{"compound": "ZrW2 on a Cd2SeTe (110) substrate", "method": "ML-r2SCAN", "interface energy [J/m²]": 0.69}
{"compound": "Sc5Sn3 on Ge(001)", "method": "ML-r2SCAN", "interface energy [J/m²]": -0.35}
{"compound": "ZrAg on CdTe(001)", "method": "ML-r2SCAN", "interface energy [J/m²]": -0.14}
{"compound": "ErPt3 on a ZnO (0001) substrate", "method": "ML-r2SCAN", "interface energy [J/m²]": -0.39}
{"compound": "Zr2Rh on a Si (001) substrate", "method": "ML-r2SCAN", "interface energy [J/m²]": -0.59}
{"compound": "TiN on a 3C-SiC (001) substrate", "method": "ML-r2SCAN", "interface energy [J/m²]": 2.02}
{"compound": "CaSi on a β-Ga2O3 (-201) substrate", "method": "ML-r2SCAN", "interface energy [J/m²]": -3.98}
{"compound": "PtIn2 on a CdTe (001) substrate", "method": "ML-r2SCAN", "interface energy [J/m²]": 0.71}
{"compound": "Sc3RuC4 on a SiGe (001) substrate", "method": "ML-r2SCAN", "interface energy [J/m²]": 0.14}
{"compound": "ScNiGa2 on an InGaP2 (110) substrate", "method": "ML-r2SCAN", "interface energy [J/m²]": 0.37}
{"compound": "VPd2 on a diamond (110) substrate", "method": "ML-r2SCAN", "interface energy [J/m²]": 3.80}
{"compound": "Rh3Se8 on a SiGe (110) substrate", "method": "ML-r2SCAN", "interface energy [J/m²]": 0.42}